| formula | symmetry | method | remark | result |
|---|---|---|---|---|
| Hf2ZrPd3Al3 | Amm2, no. 38 | ML-r2SCAN | - | shear modulus 61 GPa |
| bilayer AuI | - | ML-r2SCAN+rVV10 | this method failed a lab check | work of separation 0.26 J/m² |
| CoRh9Pt2 | P4/mmm | ML-r2SCAN | - | predicted band gap 0.0 eV |
| PmTh2Pd | Cmcm, no. 63 | ML-r2SCAN | - | resistivity at 300 K 75 μΩ cm |